an ML model of the study of a defect (r²SCAN, against HSE06's band edges) predicts that an interstitial Al atom in WEuRaKO6 (F-43m) (remark: further charges may be stable) has a formation energy of the defect with the Fermi level at mid-gap, under growth conditions that favour it of 0.38 eV.

ML-r2SCAN meta-GGA gives a film of crystalline Rh on Al2O3, with 2 O/nm² at the interface (remark: a learned potential made the glass) a work of separation with slabs frozen at the interface geometry of 1.43 J/m^2.

an ML model of the study of a defect (r²SCAN, against HSE06's band edges) predicts that Si substituting for Ga in GaBe2CuTe4 (I-4) (remark: further charges may be stable) has a formation energy of the defect with the Fermi level at mid-gap, under growth conditions that favour it of 0.91 eV.

an ML model of a dielectric-dependent hybrid + spin-orbit coupling gives a BiSc0.75In0.25O3/Ba0.5Sr0.5Ti0.25Ge0.75O3 heterostructure on NdGaO3(001) (remark: this method failed a lab check) a conduction band step from BiSc0.75In0.25O3 to Ba0.5Sr0.5Ti0.25Ge0.75O3 of -0.74 eV.

ML-r2SCAN meta-GGA predicts that the CdSe(10-10)/ScGa2 interface has an interfacial energy of -0.14 J/m^2.

ML-r²SCAN+rVV10 predicts that C11H8CuN3O3W (P-1) has an electron effective mass m* of 6.1 m_0.

ML-r²SCAN+rVV10 predicts that C11H12N4O3Te (P-1) has a ΔE_f of -0.15 eV per atom.

ML-r2SCAN meta-GGA gives a (3 2 1) slab of BeHg11Mg4S16 (I-42m) a surface energy per unit area of 0.38 J/m^2.

ML-r2SCAN meta-GGA predicts that Co4Cr2Te3O9 (F-43m) has an elastic shear modulus of 43.2 GPa.

an ML model of a dielectric-dependent hybrid + spin-orbit coupling gives SrHfO3/KNbO3 on KTaO3(001) (remark: this method failed a lab check) a conduction band step from SrHfO3 to KNbO3 of -3.05 eV.

ML-HSE06 hybrid DFT gives V2MnTeO7 (P-1) an estimated band-gap energy of 2.65 eV.

ML-r²SCAN+rVV10 gives the (100) surface of K4FeTe3 (P1) an ionization potential of 2.88 eV.